{"compound": "La₈Ti₈CuIr₇Pd₂", "space_group": "P1", "method": "ML-DFT (r2SCAN)", "resistivity times mean free path along best axis [×10⁻¹⁶ Ω m²]": 23.4}
{"compound": "Fe2NiSi", "space_group": "I-4m2", "method": "ML-DFT (r2SCAN)", "resistivity times mean free path along best axis [×10⁻¹⁶ Ω m²]": 8.6}
{"compound": "Zr4Al4FeGe2Rh11", "space_group": "Pbam", "method": "ML-DFT (r2SCAN)", "resistivity times mean free path along best axis [×10⁻¹⁶ Ω m²]": 14.7}
{"compound": "Ag2Si2Al", "space_group": "I-4m2", "method": "ML-DFT (r2SCAN)", "resistivity times mean free path along best axis [×10⁻¹⁶ Ω m²]": 13.2}
{"compound": "Y₈In₃Te₄Se", "space_group": "R3̄m", "method": "ML-r2SCAN+rVV10", "resistivity times mean free path along best axis [×10⁻¹⁶ Ω m²]": 35.4}
{"compound": "Na₂Sr₂Ag₁₅", "space_group": "R3̄m", "method": "ML-DFT (r2SCAN)", "resistivity times mean free path along best axis [×10⁻¹⁶ Ω m²]": 14.7}
{"compound": "CuNiTe₂", "space_group": "P4̄m2", "method": "ML-r2SCAN+rVV10", "resistivity times mean free path along best axis [×10⁻¹⁶ Ω m²]": 10.8}
{"compound": "ZrPdP2", "space_group": "Fmm2", "method": "ML-DFT (r2SCAN)", "resistivity times mean free path along best axis [×10⁻¹⁶ Ω m²]": 17.5}